These calculated values have been blurred a little, so none is exact

crystal	symmetry	system	method	result
Y2O3	-	interstitial As atoms in the -1 charge state, bixbyite	approximate HSE06	migration barrier (in all three dimensions) 0.97 eV
C	Fd-3m	carbon interstitial paired with an extra, interstitial carbon atom	approximate HSE06	pair binding energy for a Fermi level at the conduction band's bottom 5.15 eV